# A fitted model's guesses (not calculations)

With ML-r²SCAN, we obtain for amorphous 44Nb2O5·28.4Ta2O5·27.6TiO2 (remark: a learned potential made the glass) a static dielectric constant of 22.9. Calculations on RhHgTlF6 (P312) with ML-r²SCAN yield a bulk modulus K of 35.3 GPa. With ML-r2SCAN with HSE06 band edges, we obtain for an interstitial iron atom (Fe_i) in GaN (P63mc) (under the most favorable growth conditions for the defect) (remark: further charges may be stable) an energy of defect formation with the Fermi level at the gap centre of 4.87 eV. With ML-HSE06+SOC, we obtain for the InxAl1−xN (x = 0.3125)/AlxGa1−xN (x = 0.5625) heterojunction, pseudomorphic on GaN(0001) (remark: this method failed a lab check) a conduction band offset (second layer relative to the first layer) of 0.90 eV. With ML-r2SCAN+rVV10 with HSE06 band edges, we obtain for Sn2S3 (101) (Pnma) on SrHfO3 (001) (Pnma) a valence band offset (film relative to the substrate) of 2.43 eV. Calculations on ML Sb2Te3 on a Ta (100) electrode with ML-r2SCAN+rVV10 yield an unrelaxed W_sep of 4.83 J/m². Calculations on ZnSm2SnO5 (Pnma) with ML-HSE (remark: 4f levels left out) yield a predicted band-gap energy of 2.59 eV. With ML-r2SCAN with HSE06 band edges, we obtain for a carbon dopant on an oxygen site (C_O) in Mo2Ba3O9 (R-3c) (under the most favorable growth conditions for the defect) (remark: further charges may be stable) an energy of defect formation with the Fermi level at the gap centre of 3.29 eV. Calculations on Ga5Ru2La4 (C2/m) with ML-r²SCAN yield a free-carrier plasma frequency of 2.54 eV. With ML-r2SCAN and PBEsol+U, we obtain for Ag2FeInS4 (I-42m) an electronic dielectric constant of 9.8. With ML-HSE, we obtain for AlNiBaSbO6 (F-43m) a predicted band-gap energy of 3.63 eV. With ML-r2SCAN+rVV10, we obtain for a (10-13)-oriented TaTiH4 surface (P6/mmm) a surface energy σ of 1.59 J/m². With ML-r²SCAN, we obtain for Mg3FeAlN4 (P1) an E_form of -0.88 eV per atom. Calculations on an iridium dopant on a silicon site (Ir_Si) in Si19Te8 (R3c) with an ML model of the study of a defect (r2SCAN, against HSE06's band edges) (remark: further charges may be stable) yield a defect formation energy E_f (EF at midgap, most favorable chemical potentials) of 2.60 eV. With ML-r²SCAN, we obtain for a (0 2 1)-oriented YAu5La6 surface (Cmmm) a surface energy σ of 0.88 J/m². Calculations on RuB2 on AlGaN2(000-1) with ML-r²SCAN yield an interface energy per unit area of 1.89 J/m².